Estimates for ideal, clean interfaces

tetragonal Nb₄O₅(101) on a rhombohedral KErS₂(0001) substrate | surrogate r2SCAN+rVV10 (remark: this method failed a lab check: work of separation) | work of separation W_sep 0.86 J/m^2